Estimates for ideal, clean interfaces

At the estimated r2SCAN+rVV10 level, Pbam Ru5Si3(010) on Cmcm LaRh(010) shows a work of separation of 3.16 J/m². According to estimated r2SCAN+rVV10, Ti(0001)/baddeleyite-structured HfO₂(111) (remark: this method failed a lab check: a work of adhesion's change between two substrates) has a work of separation of 2.78 J/m².